* Al2 Rh13 (P-1, #2), Rh and Al on each other's sites, charge: 0: ML-r2SCAN energy to exchange two nearby atoms 0.06 eV
* amorphous Te0.46Sb0.32Sc0.22: ML-r2SCAN+rVV10 (remark: a learned potential made the glass) formation energy -0.44 eV/atom
* Ni1 O3 Sn1 (R3c, #161): ML-r2SCAN+U and PBEsol+U static dielectric constant 11.7
* ordered Ga0.5Al0.5P (P-4m2, #115), Mn-for-Al substitution (Mn(Al)): ML-HSE06 (remark: further charges may be stable) transition level above valence band (+1/0) 0.06 eV